Surrogate-model predictions

Task: estimate the estimated r²SCAN result for oxygen-vacancy-assisted migration of oxygen-site carbon in scandia (Sc2O3) (Ia-3) (bixbyite, doubly negative).
Answer: migration barrier 2.98 eV

Task: estimate the ML-HSE06 result for a lithium interstitial paired with antimony on a lattice site in germanium (Ge).
Answer: binding energy (positive if they attract) (Sb_Ge(+1) + Li_i(+1) → Sb_Ge–Li_i(+2)) -0.3 eV

Task: estimate the ML-HSE06 result for a chromium interstitial paired with a chlorine interstitial in 4H-silicon carbide (P6_3mc) (remark: shallow levels aren't counted).
Answer: transition level above valence band (0/-1) 2.87 eV

Task: estimate the surrogate HSE06 result for Ag on Si's site next to Bi on Si's site in diamond cubic Si (Fd-3m).
Answer: binding energy (positive if they attract) (Ag_Si(-1) + Bi_Si(0) → Ag_Si–Bi_Si(-1)) 1.21 eV

Q: What does ML-HSE06 give for a gallium-for-zinc substitution paired with a chlorine-for-tellurium substitution in zinc telluride (ZnTe)?
A: The binding energy (positive if they attract) (Cl_Te(-1) + Ga_Zn(+1) → Cl_Te–Ga_Zn(0)) is 0.96 eV.

Task: estimate the estimated HSE06 result for a chromium interstitial paired with bismuth on a lattice site in cubic diamond (carbon) (remark: shallow levels aren't counted).
Answer: transition level above valence band (0/-1) 4.64 eV

Task: estimate the ML-predicted HSE06 result for a molybdenum-for-hafnium substitution paired with a fluorine-for-oxygen substitution in m-hafnia.
Answer: binding energy (positive if they attract) (F_O(+1) + Mo_Hf(-3) → F_O–Mo_Hf(-2)) 1.09 eV

Q: What does surrogate r²SCAN give for zirconium-vacancy-assisted migration of zirconium-site vanadium in zirconium mononitride (ZrN) (Fm-3m) (rock-salt)?
A: The migration barrier is 3.84 eV.